Estimated by a model fitted to DFT

Within ML-predicted DFT-HSE06, the vanadium interstitial next to a substitutional gallium atom in diamond-cubic germanium (Fd-3m, No. 227) (remark: shallow levels aren't counted) is found to have a transition level above valence band (+1/0) of 0.56 eV. The lithium interstitial next to carbon on the hafnium site in monoclinic hafnium oxide was studied in ML-DFT-HSE06, where its binding energy (positive if they attract) (C_Hf(+2) + Li_i(+1) → C_Hf–Li_i(+3)) equals 0.8 eV. Within surrogate DFT-HSE06, iodine on the nitrogen site next to fluorine on the nitrogen site in wurtzite gallium nitride is found to have a binding energy (positive if they attract) (F_N(+2) + I_N(+2) → F_N–I_N(+4)) of -1.29 eV. The lithium interstitial next to a gallium self-interstitial in β-gallium oxide was studied in estimated DFT-HSE06, where its binding energy (positive if they attract) (between neutral defects) equals -0.02 eV. Vacancy-mediated rhenium diffusion on the lanthanum sublattice in hexagonal lanthanum oxide (4- charge state) was studied in surrogate DFT-HSE06, where its migration barrier equals 2.01 eV. Within ML-DFT-HSE06, zinc on the aluminum site next to beryllium on the aluminum site in corundum (alumina) (remark: shallow levels aren't counted) is found to have a transition level above valence band (-1/-2) of 1.85 eV. The potassium interstitial next to tin on the zinc site in wurtzite zinc oxide was studied in ML-predicted DFT-HSE06 (remark: shallow levels aren't counted), where its transition level above valence band (+2/+1) equals 2.01 eV. A silicon self-interstitial next to the iron interstitial in diamond cubic silicon (Fd-3m, No. 227) was studied in surrogate DFT-HSE06, where its binding energy (positive if they attract) (Fe_i(+1) + Si_i(0) → Fe_i–Si_i(+1)) equals 1.25 eV. Within ML-predicted DFT-r2SCAN, vacancy-mediated iron diffusion on the silicon sublattice in 4H-silicon carbide (2- charge state) is found to have a migration barrier of 3.62 eV. The chlorine interstitial next to sulfur on the oxygen site in disilicon dinitride oxide (Si2N2O) (Cmc2_1, No. 36) was studied in ML-estimated DFT-HSE06 (remark: shallow levels aren't counted), where its transition level below conduction band (-1/-3) equals 0.11 eV. A selenium-site vacancy next to potassium on the tungsten site in 2H-tungsten diselenide was studied in surrogate DFT-HSE06 (remark: shallow levels aren't counted), where its transition level below conduction band (+1/0) equals 1.31 eV. Within ML-estimated DFT-r2SCAN, C migration by the vacancy mechanism in Y3Al5O12 (Ia-3d) (garnet, on O's site, paired with a vacancy of O, charge -2) is found to have a migration barrier of 3.6 eV. Within ML-DFT-HSE06, Be on Si's site next to Lu on Si's site in α-quartz SiO2 (P3221) (remark: shallow levels aren't counted) is found to have a transition level above valence band (-2/-3) of 4.98 eV. I migration by the interstitial mechanism in HfSiO4 (I41/amd) (zircon-type, charge +1) was studied in ML-estimated DFT-r2SCAN, where its migration barrier equals 0.34 eV. Within ML-DFT-HSE06, silicon on the indium site next to sodium on the indium site in c-indium oxide (remark: shallow levels aren't counted) is found to have a transition level below conduction band (0/-1) of 1.61 eV. Titanium on the germanium site next to aluminum on the germanium site in rutile germanium dioxide (P4_2/mnm, No. 136) was studied in ML-DFT-HSE06, where its binding energy (positive if they attract) (Fermi level at mid-gap) equals 0.03 eV. Within estimated DFT-HSE06, a zirconium-site vacancy next to germanium on the zirconium site in zircon-type ZrSiO4 is found to have a binding energy (positive if they attract) (Ge_Zr(0) + v_Zr(0) → Ge_Zr–v_Zr(0)) of 0.46 eV. Within estimated DFT-r2SCAN, vacancy-mediated tungsten diffusion on the gallium sublattice in zinc blende gallium arsenide (neutral charge state) is found to have a migration barrier of 2.2 eV. Within estimated DFT-HSE06, fluorine on the oxygen site next to arsenic on the oxygen site in B1 magnesium oxide is found to have a binding energy (positive if they attract) (between neutral defects) of 4.18 eV. Within ML-DFT-HSE06, silicon on the tin site next to calcium on the tin site in cassiterite (tin dioxide) (remark: shallow levels aren't counted) is found to have a transition level below conduction band (+2/+1) of 2.81 eV. Within surrogate DFT-r2SCAN, Fe_i migration in monoclinic zirconia (4+ charge state) is found to have a migration barrier of 2.81 eV. La on B's site next to a vacancy of B in cubic BAs (F-43m) was studied in ML-predicted DFT-HSE06, where its binding energy (positive if they attract) (La_B(0) + v_B(-1) → La_B–v_B(-1)) equals 1.29 eV. Within estimated DFT-HSE06, a scandium-site vacancy next to germanium on the scandium site in cubic scandium oxide (remark: shallow levels aren't counted) is found to have a transition level below conduction band (+1/-2) of 4.05 eV. Within estimated DFT-HSE06, the sodium interstitial next to the hydrogen interstitial in beta-silicon nitride (P6_3/m, No. 176) is found to have a binding energy (positive if they attract) (H_i(-1) + Na_i(-1) → H_i–Na_i(-2)) of 0.03 eV. Within ML-DFT-HSE06, C on O's site next to Sr on Hf's site in HfZrO4 (Pc) (an ordered alloy) (remark: shallow levels aren't counted) is found to have a transition level above valence band (+4/+2) of 2.86 eV. The hydrogen interstitial next to the cobalt interstitial in zinc blende aluminum arsenide (F-43m, No. 216) was studied in ML-predicted DFT-HSE06, where its binding energy (positive if they attract) (Co_i(+1) + H_i(+1) → Co_i–H_i(+2)) equals -0.2 eV. P on In's site next to interstitial Na in zinc-blende InP (F-43m) was studied in estimated DFT-HSE06 (remark: shallow levels aren't counted), where its transition level above valence band (+2/+1) equals 0.51 eV. Within ML-estimated DFT-HSE06, a boron-site vacancy next to calcium on the boron site in h-boron nitride (P6_3/mmc, No. 194) is found to have a binding energy (positive if they attract) (Ca_B(+1) + v_B(0) → Ca_B–v_B(+1)) of 4.65 eV. F on O's site next to interstitial vanadium (V, which isn't a vacancy) in Cu2O (Pn-3m) was studied in ML-DFT-HSE06 (remark: shallow levels aren't counted), where its transition level above valence band (+1/0) equals 1.58 eV. Within estimated DFT-HSE06, C on P's site next to In on Ga's site in zinc-blende GaP (F-43m) is found to have a binding energy (positive if they attract) (between neutral defects) of 0.09 eV. The nickel interstitial next to silicon on the aluminum site in wurtzite aluminum nitride was studied in ML-predicted DFT-HSE06, where its binding energy (positive if they attract) (Fermi level at the conduction band's bottom) equals 1.3 eV. Ru_i migration in zinc blende ZnTe (neutral charge state) was studied in estimated DFT-r2SCAN, where its migration barrier equals 0.88 eV.